Provenance: each value below was estimated by a machine-learned model emulating the named method, and none was calculated or measured. Some random noise has been added.

System: the Nb_i defect at the amorphous Ti0.8B0.2O1.63N0.18/SiGe(001) interface (remark: an idealized interface; a learned potential made the glass); functional: ML-predicted DFT-r2SCAN; dopant segregation energy: -1.4 eV.
The ML-predicted DFT-r2SCAN number for the film-substrate work of separation (including relaxation, with the impurity remaining on the surface where it is more stable) of NiAl(110) on LaAlO3(10-10) (rhombohedral perovskite type) with 11.4 Cl atoms per square nanometre where the two meet (remark: not checked against measurements) is 0.4 J m-2.
What does ML-predicted r2SCAN+rVV10 give for the relaxed separation work (lower of the values for leaving the impurity on the film or on the substrate) of TiN(001) deposited over F impurities at 9.2e14 cm⁻² on B-terminated MgB2(0001) (aluminium diboride type) (remark: this method has passed no lab check, and failed one on pairs that react)? 1.12 J m-2.
We report the ML-predicted DFT-r2SCAN solute segregation energy (energy with the dopant at its preferred interface site less that with it in the semiconductor) for B at a site normally held by Si at the interface that Si(110) forms with LaIr2 (remark: an idealized interface) as -0.57 eV.
Within the ML-predicted DFT-HSE06 approximation, the Eb (neutral defects, positive = bound) for the (Fe(Si) + Cr(Si)) complex in diamond cubic Si takes the value 1.4 eV.
In the case of VB(111) (CrB type) coated with Re(0001), with Cl impurities at 6.7e14 cm⁻² at the boundary (remark: not checked against measurements), the interfacial work of separation (both surfaces relaxed, impurity retained by the one that binds it more strongly) from ML-predicted DFT-r2SCAN is 0.48 J m-2.
Modelling N on O's site next to Pd on Zr's site in ZrSiO4 (I41/amd) with ML-predicted DFT-HSE06, one finds that the binding energy (positive if they attract) (between neutral defects) is 1.7 eV.
For reference, the ML-predicted DFT-r2SCAN interfacial segregation energy for an interstitial F atom at the interface of HfMo2 on Si(110) (remark: an idealized interface) is about -1.5 eV.
Here the total binding energy (energy released on assembling the neutral cluster from isolated neutral defects) for a complex of one vacancy and three Mg and one N on adjoining lattice sites in diamond-cubic Ge (Fd-3m) is given by ML-predicted DFT-HSE06 as 4.34 eV.
For reference, the ML-predicted r2SCAN+rVV10 relaxed film-substrate work of separation for a film of Pt(001) on IrO2(110) (rutile type) with Si at a coverage of 0.69 ML at the interface (remark: this method has passed no lab check, and failed one on pairs that react) is 4.14 J m-2.
With the ML-predicted DFT-HSE06 functional, the binding energy (positive if they attract) (between neutral defects) for Ta at an interstitial site paired with a substitutional Na impurity at the B site in BN (F$\bar{4}$3m) works out to about 7.2 eV.
